ML-HSE06 on a learned potential's paths predicts that vacancy-mediated Ca self-diffusion in CaB₉N (R3̄m, No. 166) (ion charge: 2, path: the easiest) has a barrier height for migration of 1.60 eV.